These calculated values have been blurred a little, so none is exact.

The approximate r²SCAN functional places the (2+/0) charge transition level above the VBM for N replacing O (N_O) in cubic Sc2O3 at 0.76 eV.
The predicted ΔE_seg (Si0.25Ge0.75 bulk → interface) for substitutional Te on Ge or Si sites at the Ge/Si0.25Ge0.75(001) interface (incorporated dose: 1.59x10^14 at/cm2) (remark: the alloy is an ordered stand-in), using approximate r²SCAN, is -0.03 eV.
Question: For diffusion of the Cl_O-Va_O complex in monoclinic Ga2O3 (C2/m, β-phase, q=+3) (remark: The guest and the vacancy have formal charges of one sign, so they may repel, and be kept together only by the definition), what is the three-dimensional diffusion barrier (upper limit) in approximate r²SCAN? Answer: 2.7 eV.
This section concerns Ge diffusing interstitially in cubic Y2O3 (Ia-3, bixbyite, q=+4), whose barrier to long-range migration in three dimensions in approximate r²SCAN is about 2.29 eV.
With exchange and correlation described by approximate HSE06, the ΔE_seg (Si0.5Ge0.5 bulk → interface) for Si0.5Ge0.5 on (111) Si with Sn substitution for either Ge or Si at the interface (incorporated dose: 1.95x10^14 at/cm2) (remark: the alloy is an ordered stand-in) is -0.07 eV.
For Ga on Hf's site next to W on Hf's site in HfZrO4 (Pc, an ordered alloy) (remark: some electrons of Ga_Hf–W_Hf(-4) may be the host's own; a level of Ga_Hf–W_Hf may be missing), the metastable (4−/5−) charge transition level above the VBM expected from approximate HSE06 is 6.0 eV.
The approximate HSE06 pairing energy for (P_C-Va_Si)^2- formed from P_C^+ + Va_Si^3- (positive if bound) for a vacant Si site adjacent to P replacing C (Va_Si–P_C) in 4H-SiC (remark: P_C–v_Si can rearrange into a lower defect; v_Si can rearrange into a lower defect) is 3.71 eV.
The table lists the approximate PBE0 pairing energy for (Va_O-Va_O)^2+ formed from Va_O^0 + Va_O^2+ (positive if bound) for an oxygen divacancy (Va_O–Va_O) in sinoite (Si2N2O) as about 0.5 eV.
Based on approximate HSE06, the barrier to long-range migration in three dimensions for Cl migration by the interstitial mechanism in InP (F-43m, zinc-blende, charge +1) is estimated at about 0.94 eV.
